A fitted model's guesses for real and hypothetical materials (not calculations).

We ran ML-r2SCAN on a Sc3CoC4/SiGe (001) stack and found that its interfacial energy is 0.23 J m-2.
We ran ML-r²SCAN+U+rVV10 on Fr8Mg3Mn2Cr3Cl24 (R-3m) and found that its mh* is 9.5 m_0.
We ran ML-r²SCAN+rVV10 on amorphous Si54B42Zn4 oxide (remark: a learned potential made the glass) and found that its density is 2.13 g/cm³.
We ran ML-HSE06 on a (10-12)-oriented trigonal silver lanthanum selenide AgLaSe2 surface (P-3m1, #164) (from the bulk band edges) and found that its ionization potential (IP) is 5.37 eV.
We ran ML-r²SCAN with hybrid band edges on a-HfO1.71N0.19 deposited on Ge (remark: a learned potential made the glass; this method failed a lab check) and found that its conduction band offset (Hf1O1.71N0.19 relative to Ge) is 2.39 eV.
When amorphous SiO2/HfO2 with a mixed-oxide dipole layer (50% Ti, 50% Tl) is calculated with ML-r2SCAN (remark: a learned potential made the glass; this method failed a lab check; the HfO2 is largely crystalline), the ΔVT is -0.636 V.
We ran ML-r2SCAN on monoclinic barium lutetium niobium oxide Ba2LuNbO6 (P2_1/c, #14) and found that its static dielectric constant ε0 is 40.4.
When SrCrF4 (I4/mcm) is calculated with ML-r²SCAN+U and HSE06, the ion-clamped dielectric constant is 2.24.
We ran ML-PBEsol with spin–orbit coupling on orthorhombic potassium hafnium technetium phosphide K12Hf3Tc2P12 (Cmmm, #65) and found that its intrinsic resistivity at 300 K is 134 μΩ-cm.
We ran ML-r²SCAN+rVV10 with HSE06 band edges on a film of ScPt3 (110) on BaAl2O4 (0001) (remark: this method failed a lab check) and found that its electron injection barrier is 1.83 eV.
When an As-on-S substitution in tetragonal thallium indium disulfide (I4/mcm, #140) (under the most favorable growth conditions for the defect) is calculated with ML-r²SCAN with HSE06 band edges (remark: further charges may be stable), the midgap formation energy is 0.78 eV.
When Zr9S2 (101)/B (11-20) is calculated with ML-r²SCAN+rVV10 (remark: this method failed a lab check), the work per unit area to separate the interface into two free surfaces is 4.08 J m-2.
When Br on Se's site in MgCd3Se4 (Amm2) is calculated with an ML model of the study of a defect (r²SCAN+rVV10, against HSE06's band edges, with one trapped carrier's self-interaction removed) (remark: further charges may be stable), the defect formation energy E_f (EF at midgap, most favorable chemical potentials) is -0.13 eV.
When orthorhombic intermetallic LaMg10CoPd3 (Amm2, #38) is calculated with ML-r2SCAN, the ΔEf is -0.30 eV atom⁻¹.
We ran ML-r2SCAN on Sr2NiPd2CuCo2 (P-4m2) and found that its predicted energy gap is 0.00 eV.
We ran ML-r²SCAN+rVV10 with HSE06 band edges on I4/mcm Mo5Si3(110) on Pm-3m BaSnO3(100) (remark: this method failed a lab check) and found that its electron injection barrier is -0.55 eV.
When LuHI2 (Pc) is calculated with ML-r²SCAN+rVV10, the average electron effective mass is 1.09 m_0.
When orthorhombic cesium aluminum iodide CsAl2I7 (Pnma, #62) is calculated with ML-r²SCAN+U+rVV10 (remark: without LO-TO splitting), the highest phonon wavenumber at q = 0 (without LO–TO splitting) is 376 1/cm.
We ran ML-r2SCAN on hexagonal strontium nickel silicide Sr2NiSi3 (P-62m, #189) and found that its intrinsic resistivity at 300 K is 35.8 μΩ-cm.
We ran ML-r²SCAN+rVV10 on amorphous Y0.49Si0.26Ta0.25O1.88 (remark: a learned potential made the glass) and found that its modulus of elasticity is 98 GPa.
We ran ML-r²SCAN with HSE06 band edges on a Co-on-Si substitution in monoclinic calcium magnesium metasilicate (C2/c, #15) (remark: further charges may be stable) and found that its (+1/0) level relative to the valence band maximum is 1.16 eV.
When rhombohedral scandium indium gallium oxide ScIn2Ga3O9 (R-3, #148) (temperature: 300) is calculated with ML-r2SCAN, the isotopically pure average lattice thermal conductivity at room temperature (r2SCAN, BTE) is 8.8 W/mK.
When Ga13Sb8P5 (I-4) is calculated with ML-HSE06, the predicted energy gap is 1.26 eV.
We ran ML-r²SCAN+rVV10 with HSE06 band edges on Pd(111) on Al-ended LiAlO2(101) (γ-LiAlO2 structure) and found that its electron injection barrier is 3.74 eV.
We ran ML-r2SCAN on triclinic aluminum strontium copper phosphide AlSrCu2P2 (P1, #1) and found that its ħω_p is 2.05 eV.
We ran ML-r2SCAN on tetragonal copper titanium nitride CuTi35N36 (P4/mmm, #123) and found that its ΔEf is -1.88 eV atom⁻¹.
We ran ML-r²SCAN+rVV10 on amorphous Bi0.54Zr0.39Te0.07O1.73 (remark: a learned potential made the glass) and found that its density is 7.10 g/cm³.
We ran ML-r2SCAN on La3Al2Si4 (Pm-3m) and found that its ħω_p is 3.53 eV.
When the InxGa1−xP (x = 0.5)/InxAl1−xP (x = 0.375) heterojunction, pseudomorphic on Zn0.375Cd0.625Se(001) is calculated with ML-HSE06 with spin–orbit coupling (remark: this method failed a lab check), the valence band lineup (In0.5Ga0.5P measured from In0.375Al0.625P) is 0.27 eV.
We ran ML-HSE06 on tetragonal Bi2Sm2Ge3O12 (I4/mmm, #139) and found that its ion-clamped dielectric constant is 4.33.
We ran ML-r2SCAN on monoclinic intermetallic Sr4NiRh2W5 (C2/m, #12) and found that its bulk modulus B is 72 GPa.
We ran ML-r2SCAN on amorphous Si0.68Y0.28Al0.04OxNy (N/(N+O) = 0.26) (remark: a learned potential made the glass) and found that its formation energy per atom is -2.63 eV atom⁻¹.